Estimated by a model fitted to DFT

[estimated HSE06 hybrid DFT] BN in F-43m, P on N's site next to Sn on B's site: binding energy (positive if they attract) (P_N(0) + Sn_B(+1) → P_N–Sn_B(+1)) = -0.4 eV
[ML-predicted HSE06 hybrid DFT] quartz (SiO2) in No. 154, C at an interstitial site adjacent to a Si-site vacancy: binding energy (positive if they attract) (Fermi level at mid-gap) = 6.48 eV
[ML-estimated HSE06 hybrid DFT] 4H-SiC, S atom occupying a C lattice site adjacent to a Cl atom occupying a C lattice site: binding energy (positive if they attract) (Cl_C(+3) + S_C(+2) → Cl_C–S_C(+5)) = -2.42 eV
[surrogate HSE06 hybrid DFT] 2H-WSe2 in No. 194, F atom occupying a Se lattice site adjacent to a Cl atom occupying a Se lattice site: binding energy (positive if they attract) (Fermi level at the conduction band's bottom) = 0.72 eV
[surrogate HSE06 hybrid DFT] MgO in Fm-3m, interstitial Cu next to interstitial O: binding energy (positive if they attract) (Cu_i(+2) + O_i(0) → Cu_i–O_i(+2)) = 0.23 eV
[surrogate HSE06 hybrid DFT] rutile GeO2, Ta atom occupying a Ge lattice site adjacent to a Se atom occupying an O lattice site: binding energy (positive if they attract) (Se_O(0) + Ta_Ge(+1) → Se_O–Ta_Ge(+1)) = -0.14 eV
[ML-estimated HSE06 hybrid DFT] CaF2 in No. 225, Mn at an interstitial site adjacent to an Y atom occupying a Ca lattice site: binding energy (positive if they attract) (between neutral defects) = 1.7 eV
[surrogate HSE06 hybrid DFT] zinc-blende AlAs in No. 216, W atom occupying an Al lattice site adjacent to a Sc atom occupying an Al lattice site: binding energy (positive if they attract) (Sc_Al(0) + W_Al(+1) → Sc_Al–W_Al(+1)) = 0.14 eV
[surrogate HSE06 hybrid DFT] hexagonal GaN, Y atom occupying a Ga lattice site adjacent to an Y atom occupying a Ga lattice site: binding energy (positive if they attract) (Y_Ga(0) + Y_Ga(0) → Y_Ga–Y_Ga(0)) = -0.11 eV
[ML-HSE06 hybrid DFT] Si-I, Co at an interstitial site adjacent to As on a lattice site: binding energy (positive if they attract) (As_Si(+1) + Co_i(+1) → As_Si–Co_i(+2)) = -0.51 eV
[ML-HSE06 hybrid DFT] m-ZrO2, vanadium at an interstitial site adjacent to Mn at an interstitial site: binding energy (positive if they attract) (Mn_i(+2) + vanadium_i(+2) → Mn_i–vanadium_i(+4)) = -0.35 eV
[ML-HSE06 hybrid DFT] InGaZnO4 in No. 10, antisite Ga on the Zn sublattice adjacent to a Be atom occupying a Ga lattice site, modeled as an ordered alloy: binding energy (positive if they attract) (Be_Ga(-1) + Ga_Zn(+1) → Be_Ga–Ga_Zn(0)) = 0.48 eV